| Compound | Theory | Remark | Work of separation [J/m²] |
|---|---|---|---|
| 2L-NiPS3 | ML-r2SCAN+rVV10 | this method failed a lab check | 0.28 |
| 2L-As2S3 | ML-r2SCAN+rVV10 | this method failed a lab check | 0.26 |
| 2L-HfTiS4 | ML-r2SCAN+rVV10 | this method failed a lab check | 0.29 |
| 2L-Ti2TaTe2 | ML-r2SCAN+rVV10 | this method failed a lab check | 0.40 |
| 2L-ZnAl2Se4 | ML-r2SCAN+rVV10 | this method failed a lab check | 0.32 |
| 2L-CaHBr | ML-r2SCAN+rVV10 | this method failed a lab check | 0.28 |
| 2L-MnSb2Te4 | ML-r2SCAN+rVV10 | this method failed a lab check | 0.31 |
| bilayer ZnAl2S4 | ML-r2SCAN+rVV10 | this method failed a lab check | 0.45 |
| bilayer LaBr3 | ML-r2SCAN+rVV10 | this method failed a lab check | 0.29 |
| 2L-ScBr3 | ML-r2SCAN+rVV10 | this method failed a lab check | 0.18 |
| 2L-Zr2AsTe2 | ML-r2SCAN+rVV10 | this method failed a lab check | 0.36 |
| 2L-WCu2Te4 | ML-r2SCAN+rVV10 | this method failed a lab check | 0.34 |
| bilayer Mn3As2Te6 | ML-r2SCAN+rVV10 | this method failed a lab check | 0.39 |
| bilayer TaOsTe4 | ML-r2SCAN+rVV10 | this method failed a lab check | 0.36 |
| 2L-Ta2NiTe6 | ML-r2SCAN+rVV10 | this method failed a lab check | 0.35 |
| 2L-NbOS2 | ML-r2SCAN+rVV10 | this method failed a lab check | 0.31 |
| 2L-Cu3Se2O6Cl2 | ML-r2SCAN+rVV10 | this method failed a lab check | 0.27 |
| 2L-Sb2AsS2 | ML-r2SCAN+rVV10 | this method failed a lab check | 0.39 |
| 2L-Na2WS4 | ML-r2SCAN+rVV10 | this method failed a lab check | 0.22 |
| bilayer Sb2Se2Te | ML-r2SCAN+rVV10 | this method failed a lab check | 0.31 |
| 2L-PCoTe2 | ML-r2SCAN+rVV10 | this method failed a lab check | 0.44 |
| bilayer ZrVTe4 | ML-r2SCAN+rVV10 | this method failed a lab check | 0.35 |
| 2L-NaSbO2 | ML-r2SCAN+rVV10 | this method failed a lab check | 0.32 |
| 2L-AlSiTe3 | ML-r2SCAN+rVV10 | this method failed a lab check | 0.25 |
| 2L-Bi2O3 | ML-r2SCAN+rVV10 | this method failed a lab check | 0.41 |
| bilayer AgMnP2Se6 | ML-r2SCAN+rVV10 | this method failed a lab check | 0.27 |
| 2L-SnNbS4 | ML-r2SCAN+rVV10 | this method failed a lab check | 0.31 |
| 2L-CrAgSb2Se6 | ML-r2SCAN+rVV10 | this method failed a lab check | 0.35 |
| bilayer NbFeS4 | ML-r2SCAN+rVV10 | this method failed a lab check | 0.35 |
| 2L-SeAs | ML-r2SCAN+rVV10 | this method failed a lab check | 0.30 |
| bilayer ZrSnTe | ML-r2SCAN+rVV10 | this method failed a lab check | 0.46 |
| 2L-WAg2S4 | ML-r2SCAN+rVV10 | this method failed a lab check | 0.24 |